Surrogate-model predictions

zinc-blende SiC, Cu–P defect pair (Cu_{i}–P_{C}) / ML-estimated HSE06 / binding energy (positive if they attract) (P_C(+1) + Cu_i(+1) → P_C–Cu_i(+2)): -0.33 eV
monoclinic ZrO2 in P21/c, Al on Zr's site next to interstitial N / ML-HSE06 (remark: shallow levels aren't counted) / transition level above valence band (-2/-3): 3.94 eV
ZnTe in F-43m, interstitial Co diffusion, zinc-blende, q = +2 / ML-HSE06 / migration barrier: 0.51 eV
monoclinic HfO2 in P21/c, Sc on Hf's site next to interstitial N / ML-estimated HSE06 (remark: shallow levels aren't counted) / transition level above valence band (+1/0): 2.31 eV
In2O3 in Ia-3, interstitial P diffusion, bixbyite, q = +3 / ML-estimated HSE06 / migration barrier: 1.66 eV
zinc-blende GaP, Te–La defect pair (Te_{P}–La_{Ga}) / estimated HSE06 / binding energy (positive if they attract) (La_Ga(0) + Te_P(+1) → La_Ga–Te_P(+1)): -0.02 eV
La2O3 in P-3m1, Ta migration by the interstitial mechanism, hexagonal, charge +4 / estimated r2SCAN / migration barrier: 1.87 eV
alpha-Al2O3, Hf–Ca defect pair (Hf_{Al}–Ca_{Al}) / ML-estimated HSE06 (remark: shallow levels aren't counted) / transition level above valence band (+2/+1): 0.31 eV
cubic ZnSe, Zr–Sn defect pair (Zr_{Zn}–Sn_{Zn}) / ML-HSE06 / binding energy (positive if they attract) (between neutral defects): 0.37 eV
alpha-Ge, C–B defect pair (C_{i}–B_{Ge}) / ML-estimated HSE06 (remark: shallow levels aren't counted) / transition level above valence band (0/-1): 0.52 eV
cubic diamond (C), Be–Be defect pair (Be_{i}–Be_{C}) / estimated HSE06 / binding energy (positive if they attract) (between neutral defects): 5.89 eV
bixbyite Sc2O3, Mg–C defect pair (Mg_{Sc}–C_{O}) / ML-estimated HSE06 / binding energy (positive if they attract) (between neutral defects): 3.03 eV
wurtzite GaN in P63mc, vacancy–Y defect pair (v_{N}–Y_{Ga}) / ML-estimated HSE06 (remark: shallow levels aren't counted) / transition level below conduction band (+1/0): 0.5 eV
beta-Ga2O3, Hf–As defect pair (Hf_{Ga}–As_{O}) / ML-estimated HSE06 (remark: shallow levels aren't counted) / transition level above valence band (+2/+1): 2.09 eV
periclase (MgO), vacancy–Sr defect pair (v_{O}–Sr_{Mg}) / surrogate HSE06 / binding energy (positive if they attract) (Sr_Mg(0) + v_O(0) → Sr_Mg–v_O(0)): 0.45 eV
w-AlN, Li–Te defect pair (Li_{i}–Te_{N}) / surrogate HSE06 (remark: shallow levels aren't counted) / transition level above valence band (+3/+2): 0.17 eV
zinc-blende Si0.5Ge0.5, Pt–C defect pair (Pt_{Ge}–C_{Si}), compositionally ordered alloy / ML-HSE06 / binding energy (positive if they attract) (between neutral defects): 0.51 eV
hafnon (HfSiO4), Si–Cu defect pair (Si_{Hf}–Cu_{Si}) / ML-HSE06 (remark: shallow levels aren't counted) / transition level above valence band (+1/0): 0.72 eV
diamond cubic Si, Cu–vacancy pair (v_{Si}–Cu_{Si}) / surrogate HSE06 / binding energy (positive if they attract) (Cu_Si(0) + v_Si(0) → Cu_Si–v_Si(0)): 2.26 eV
sinoite (Si2N2O), O–Ge defect pair (O_{Si}–Ge_{Si}) / surrogate HSE06 (remark: shallow levels aren't counted) / transition level above valence band (+2/+1): 0.47 eV
HfZrO4 in Pc, La on Zr's site next to a vacancy of Zr, an ordered alloy / surrogate HSE06 / binding energy (positive if they attract) (La_Zr(-1) + v_Zr(0) → La_Zr–v_Zr(-1)): 0.87 eV
cubic Y2O3 in Ia-3, B on Y's site next to interstitial H / surrogate HSE06 / binding energy (positive if they attract) (B_Y(+2) + H_i(+1) → B_Y–H_i(+3)): 0.5 eV
WS2 in P63/mmc, interstitial Ga diffusion, bulk 2H, q = +1 / surrogate r2SCAN / migration barrier: 1.31 eV
anatase (TiO2), complex of vanadium in an interstitial position and Ga substituting for Ti / ML-estimated HSE06 / binding energy (positive if they attract) (Ga_Ti(-1) + vanadium_i(+2) → Ga_Ti–vanadium_i(+1)): 0.49 eV
wurtzite ZnO in P63mc, Cd on Zn's site next to Na on Zn's site / ML-estimated HSE06 / binding energy (positive if they attract) (Fermi level at mid-gap): -0.01 eV
hexagonal BN, Mg–Ag defect pair (Mg_{B}–Ag_{B}) / ML-HSE06 (remark: shallow levels aren't counted) / transition level above valence band (+1/0): 1.17 eV
beta-Si3N4, C–B defect pair (C_{Si}–B_{Si}) / estimated HSE06 / binding energy (positive if they attract) (B_Si(-1) + C_Si(-2) → B_Si–C_Si(-3)): -0.6 eV
AlAs in F-43m, interstitial Zr diffusion, zinc-blende, q = +4 / ML-estimated HSE06 / migration barrier: 2.13 eV
zinc-blende CdTe, Li–F defect pair (Li_{i}–F_{Te}) / ML-predicted HSE06 / binding energy (positive if they attract) (F_Te(+1) + Li_i(+1) → F_Te–Li_i(+2)): -0.09 eV
SnO2 in P42/mnm, Re migration by the vacancy mechanism, rutile, on Sn's site, paired with a vacancy of Sn, charge -2 / estimated r2SCAN / migration barrier: 3.73 eV
Cu2O in Pn-3m, Cl on O's site next to Ge on Cu's site / ML-estimated HSE06 / binding energy (positive if they attract) (Fermi level at mid-gap): 0.39 eV
ZrSiO4 in I41/amd, Cl on O's site next to P on Si's site / estimated HSE06 / binding energy (positive if they attract) (between neutral defects): 2.11 eV